These calculated values have been blurred a little, so none is exact.

For C on O's site next to Si on Hf's site in HfO2 (Pca21), the metastable charge-state transition level (4+/5+) referenced to the VBM at the approximate r2SCAN level of theory is about 0.8 eV.
As for Hf on La's site next to Hf on La's site in hexagonal La2O3 (P-3m1), the metastable charge-state transition level (0/+) referenced to the VBM with approximate r2SCAN comes out at 3.67 eV.
Approximate PBE0 puts the metastable charge-state transition level (2-/-) referenced to the VBM for a substitutional Ta impurity at the Hf site in hafnium zirconate (HfZrO₄) (Pc, monoclinic, chemically ordered alloy) at about 6.0 eV.
The short answer is that the approximate r2SCAN metastable acceptor ionization energy (-/0) for a defect pair of a substitutional F impurity at the O site and a substitutional C impurity at the O site in monoclinic hafnium(IV) oxide is about 2.01 eV.
Evaluating the metastable charge-state transition level (2-/-) referenced to the VBM for a defect pair of a N-site vacancy and a Si antisite on the N site in beta-trisilicon tetranitride with approximate r2SCAN gives about 2.68 eV.
In approximate HSE06, the metastable charge-state transition level (+/2+) referenced to the VBM associated with a defect pair of interstitial H and a C-site vacancy in 4H-carborundum is 0.57 eV.
Going by approximate r2SCAN, the metastable charge-state transition level (+/2+) referenced to the VBM for a defect pair of an Y-site vacancy and an O-site vacancy in cubic yttrium sesquioxide (remark: the host may rearrange around v_O–v_Y(+2)) should be about 0.26 eV.
Approximate HSE06 metastable charge-state transition level (2-/-) referenced to the VBM for a defect pair of a substitutional N impurity at the O site and a substitutional Ga impurity at the Hf site in hafnium zirconate (HfZrO₄) (Pc, monoclinic, chemically ordered alloy): 1.99 eV.
This section concerns a defect pair of a substitutional N impurity at the O site and a substitutional Ga impurity at the Hf site in hafnium zirconate (HfZrO₄) (Pc, monoclinic, chemically ordered alloy), whose metastable charge-state transition level (2-/-) referenced to the VBM in approximate r2SCAN is 1.96 eV.
According to approximate PBE0, the metastable acceptor ionization energy (-/0) for a substitutional Ba impurity at the Zr site in monoclinic zirconium(IV) oxide (remark: the host may rearrange around Ba_Zr(0)) equals 1.87 eV.
For the metastable charge-state transition level (0/+) referenced to the VBM of a defect pair of a substitutional Na impurity at the Cu site and a substitutional Cl impurity at the O site in red copper oxide (Cu₂O) (Pn3̄m, cubic), approximate HSE06 yields 0.7 eV.
